Note: every value here is a machine-learned estimate of the named method's result; none was calculated or measured. Some random noise has been added.

Method: estimated r2SCAN; property: segregation energy (dopant energy at the best interface site minus that inside the semiconductor); structure: the Ga-on-Si substitution at the plane of contact between a-Zr₀.₆Tm₀.₄O₁.₅₄N₀.₁₇ and Si(100) (remark: an idealized interface; a learned potential made the glass); value: -0.74 eV.
System: an interstitial B atom at the interface that SiGe(110) forms with Ir (fcc) (remark: an idealized interface); functional: estimated r2SCAN; segregation energy (final minus initial energy as the dopant leaves the semiconductor interior for the best interface site): -2.8 eV.
The estimated HSE06 data give the E$_{bind}$ for neutral defects (positive means attraction) for Sb on Si's site next to interstitial Nb in zinc-blende SiGe (F-43m, an ordered alloy) as 0.0 eV.
In this work, the relaxed separation work (lower of the values for leaving the impurity on the film or on the substrate) for an interface holding Mg at an areal density of 6.9 nm^-2 between Al₃Sc(111) and VSi-terminated V₃Si(001) (remark: not checked against measurements) at the estimated r2SCAN level is about 1.4 J/m^2.
